Estimates for ideal, clean interfaces

According to ML-predicted r2SCAN+rVV10, the body-centered cubic Mo (100)/SiC (110) (F-43m) interface (remark: this method failed a lab check: work of separation) has an ideal work of separation (W_sep) of 4 J m-2.